Machine-learning estimates, not calculations

Crystal & Space group & System & Method & Remark & Result \\
\hline
alpha-Al2O3 & - & nearest-neighbor pair of C substituting for O and As at an Al site & surrogate HSE06 & shallow levels aren't counted & +5/+4 thermodynamic level (from VBM) 0.88 eV \\
monoclinic HfO2 & - & nearest-neighbour pair of the N_O substitutional defect and the Mn-on-Hf substitution & ML-estimated HSE06 & shallow levels aren't counted & transition level for +5/+4 relative to the VBM 0.19 eV \\
monoclinic ZrO2 & P21/c & one Hf atom in place of a host Zr atom and the Ni_i defect side by side & ML-predicted HSE06 & shallow levels aren't counted & thermodynamic charge transition level (+3/+2) from the valence band 0.85 eV \\